Estimates for ideal, clean interfaces

With surrogate r²SCAN+rVV10, we obtain for hexagonal Re(10-10) on top of hexagonal Co(10-10) a work of separation per unit area of 4.3 J m⁻².
Calculations on fcc Pd(100) on top of rhombohedral SnSb₂Te₄(0001) with surrogate r²SCAN+rVV10 (remark: this method failed a lab check: work of separation) yield a work of separation per unit area of 2.1 J m⁻².
With surrogate r²SCAN+rVV10, we obtain for F-43m AlAs(100) on P-3m1 Pr2O2S(01-11) a work of separation per unit area of 1 J m⁻².
Calculations on chalcopyrite ZnSnSb₂(101) on top of orthorhombic Rb₂S₅(001) with surrogate r²SCAN+rVV10 yield a work of separation per unit area of 0.5 J m⁻².